Estimates, from a fitted model

ML-estimated electron affinity [electron volts]:
CePbI5 | 3.83
platinum nitride Pt3N4 | 5.31
Ge2 N2 S1 | 3.65
Ba2 F16 Si3 | 0.84
strontium nickel nitride SrNi2N2 | 2.44
SrTe0.99S0.01 | 2.49
thallium mercury iodide Tl3Hg2I5 | 3.30
magnesium cesium tin sulfide MgCs2SnS4 (P31) | 2.31
B6 Br1 H12 O4 Rb3 | 0.94
sodium platinum nitride NaPt2N3 | 3.98
Zn1.29Sn0.71N2 | 4.31
In5C3N0.97S0.03 | 4.00
Ba1 Se12 Ta3 Te1 Tl9 | 3.31
yttrium selenide Y2Se3 | 3.37
K4Y3F13 | -0.06
HC3OI2N | 4.00
dysprosium selenide Dy2Se3 | 4.18
WNBr3 | 4.61
Ga1 Ho3 S12 Si3 | 3.68
CsK2NdTe3 | 1.50
Cl3 Cs1 Pd1 (Pm-3m) | 4.65
F7 Hg3 Na1 | 4.97
Hg4 S10 Si3 | 4.20
LiEu4Ge3Br3N6 | 3.30